Estimated by a model fitted to DFT

[ML-r2SCAN+rVV10] Fm-3m NaBr(110) on I-43d Sc4C3(110): work of separation = 1.13 J/m²
[ML-r2SCAN+rVV10] trigonal GeO2 (10-10)/palmierite-type Ba3V2O8 (0001) junction: work of separation = 0.72 J/m²
[ML-r2SCAN+rVV10] 3C-Ag (111)/monoclinic MgGeO3 (110) junction (remark: this method failed a lab check: work of separation): work of separation = 0.64 J/m²
[ML-r2SCAN+rVV10] rhombohedral B13C2 (0001)/cubic Pd3Sn (100) junction: work of separation = 3.88 J/m²
[ML-r2SCAN+rVV10] hexagonal CuS (0001)/tetragonal Mo3B2 (110) junction: work of separation = 3.85 J/m²
[ML-r2SCAN+rVV10] Fm-3m Au(100) on Fm-3m Pd(111): work of separation = 3.04 J/m²
[ML-r2SCAN+rVV10] Im-3m Cr(100) on P6/mmm VB2(10-12): work of separation = 4.79 J/m²
[ML-r2SCAN+rVV10] Pd(001) on ZrC(110) (rock salt structure) (remark: this method has passed no lab check, and failed one on pairs that react): work of separation = 4.26 J/m²
[ML-r2SCAN+rVV10] orthorhombic BiTi8O7 (010)/hexagonal BaAgP (0001) junction (remark: this method failed a lab check: work of separation): work of separation = 1.07 J/m²
[ML-r2SCAN+rVV10] cubic Ir3Ge7 (100)/γ-Ni (100) junction: work of separation = 3.54 J/m²
[ML-r2SCAN+rVV10] Pt3Sn (111)/Al-terminated AlB2 (0001) (remark: this method has passed no lab check, and failed one on pairs that react): work of separation = 3.89 J/m²
[ML-r2SCAN+rVV10] hexagonal LaCu2 (10-10)/α-Ga (100) junction: work of separation = 2.61 J/m²
[ML-r2SCAN+rVV10] Fm-3m NaCl(100) on F-43m ScNiSb(100): work of separation = 0.45 J/m²
[ML-r2SCAN+rVV10] orthorhombic ZnSiN2 (100)/tetragonal CaMoO4 (101) junction: work of separation = 1.19 J/m²
[ML-r2SCAN+rVV10] Fe(110) on Bi2O3(010) (bismite structure) (remark: this method failed a lab check: a work of adhesion's change between two substrates): work of separation = 1.35 J/m²
[ML-r2SCAN+rVV10] hexagonal ScB2 (10-11)/rhombohedral perovskite LaCuO3 (11-20) junction: work of separation = 5.11 J/m²
[ML-r2SCAN+rVV10] hexagonal Zr (0001)/tetragonal Si3Ge (112) [diamond structure (110)] junction (remark: this method failed a lab check: work of separation): work of separation = 3.6 J/m²
[ML-r2SCAN+rVV10] orthorhombic ScSi (001)/cubic Nb3Pt (110) junction: work of separation = 3.71 J/m²
[ML-r2SCAN+rVV10] face-centered cubic Rh (100)/tetragonal Pt3Ge (211) junction: work of separation = 4.13 J/m²
[ML-r2SCAN+rVV10] polar orthorhombic ZrO2 (110)/t-HfO2 (100) junction: work of separation = 3.38 J/m²
[ML-r2SCAN+rVV10] P-421c Pd4Se(001) on Fm-3m Cs2TeBr6(100) (remark: this method failed a lab check: work of separation): work of separation = 0.52 J/m²
[ML-r2SCAN+rVV10] tetragonal PtS (101)/trigonal Nd2O2Se (0001) junction: work of separation = 0.97 J/m²
[ML-r2SCAN+rVV10] tetragonal TaAs (103)/cubic ZnSe (110) junction (remark: this method failed a lab check: work of separation): work of separation = 0.41 J/m²
[ML-r2SCAN+rVV10] rhombohedral BaGeF6 (10-10)/t-HfO2 (001) junction: work of separation = 0.42 J/m²